These calculated values have been blurred a little, so none is exact

Compound	Symmetry	Case	Method	Remark	Result
beta-Ga2O3	C2/m	Be on the Ga sublattice with the N_O substitutional defect as its nearest neighbour	approximate HSE06	Be_Ga–N_O(+6) has rearranged away from the named sites; the host may rearrange around Be_Ga–N_O(+6); Be_Ga–N_O(+6) may not be converged; Be_Ga–N_O(+4) has rearranged away from the named sites; Be_Ga–N_O(+4) may not be converged; the host may rearrange around Be_Ga–N_O(+4)	E(+6/+4) − E_VBM 0.32 eV
baddeleyite-type HfO2	-	C on O's site next to Ti on Hf's site	approximate HSE06	-	+2/-2 level, VBM-referenced 2.99 eV
cubic GaAs	-	Mg on Ga's site next to a vacancy of As	approximate HSE06	-	ε(-1/-2) − E_V 0.83 eV
α-Al2O3	R-3c	Si replacing an Al atom	approximate HSE06	some electrons of Si_Al(-2) may be the host's own; some electrons of Si_Al(-3) may be the host's own	-2/-3 thermodynamic level (from VBM) 7.36 eV
c-Si	-	Pt on Si's site next to Sn on Si's site	approximate HSE06	-	thermodynamic +1/0 level above the valence band 0.34 eV
Hf0.5Zr0.5O2 in hafnia's polar orthorhombic form, with Hf and Zr in alternate (001) planes	-	complex of lanthanum replacing a zirconium atom and substitutional titanium on the hafnium sublattice	approximate HSE06	the host may rearrange around La_Zr–Ti_Hf(+1)	energy of the +1/0 transition above the valence band top 0.38 eV
diamond (C)	-	substitutional N on the C site directly beside one P atom in place of a host C atom	approximate HSE06	-	+2/+1 level relative to the VBM 2.19 eV
quartz-type GeO2	-	F on the O sublattice in the first coordination shell of a vacant Ge site	approximate HSE06	a lower state of F_O–v_Ge(+2) may be missing; F_O–v_Ge(+1) can rearrange into a lower defect; F_O–v_Ge can rearrange into a lower defect	thermodynamic charge transition level (+2/+1) from the valence band 1.71 eV
β-Si3N4	-	titanium substituting for silicon	approximate HSE06	-	transition level above valence band (0/-1) 3.24 eV
4H-SiC	-	first-neighbour pair formed by a vacancy on the C sublattice and a vacant Si site	approximate HSE06	-	transition level above valence band (-2/-3) 2.73 eV
MgO	Fm-3m	1NN complex of Li on the Mg sublattice with one Li atom in place of a host Mg atom	approximate HSE06	-	location of ε(-1/-2) above the valence band edge 1.06 eV
hexagonal La2O3	P-3m1	V_O-V_O pair	approximate HSE06	-	+3/+2 level, VBM-referenced 4.12 eV
zircon, ZrSiO4	-	La occupying one Zr site and the Al-on-Si substitution on neighbouring sites	approximate HSE06	the host may rearrange around Al_Si–La_Zr(+1)	(+1/-1) level measured from the valence band maximum 0.56 eV
hafnon, HfSiO4	-	La on Hf's site next to a vacancy of O	approximate HSE06	-	thermodynamic +2/+1 level above the valence band 0.3 eV
bixbyite Y2O3	-	Si_Y-O_i pair	approximate HSE06	-	transition level above valence band (-1/-3) 5.19 eV
baddeleyite (ZrO2)	-	single Zr vacancy and one Ge atom in place of a host Zr atom on neighbouring sites	approximate HSE06	the host may rearrange around Ge_Zr–v_Zr(-2); Ge_Zr–v_Zr(-4) may not be converged	energy of the -2/-4 transition above the valence band top 2.47 eV